Surrogate-model predictions

crystal	method	ideal work of separation (W_sep) [J/m2]
Pm-3m ScPd3(100) on P63/mcm Hf5Ge3(10-10)	ML-predicted r²SCAN+rVV10	4.15
TiW(111) [Fd-3m] [bcc (111)]/YSi(010) [Cmcm] junction	ML-predicted r²SCAN+rVV10	3.26
Mg(10-10) [P6_3/mmc]/Ti(10-11) [P6_3/mmc] junction	ML-predicted r²SCAN+rVV10	2.57
P4/mmm FeNi(001) on Fd-3m LiGa(110)	ML-predicted r²SCAN+rVV10	2.81
SrF2(111) [Fm-3m]/Ge2Sb2Te5(0001) [P-3m1] junction	ML-predicted r²SCAN+rVV10	0.28
Fm-3m Na2O(110) on P42/mnm ZnF2(100)	ML-predicted r²SCAN+rVV10	0.99
Fm-3m TiN(100) on I-43d Y2C3(100)	ML-predicted r²SCAN+rVV10	1.59
Ir2P(100) [Fm-3m]/SrRuO3(010) [Pnma] junction	ML-predicted r²SCAN+rVV10	3.49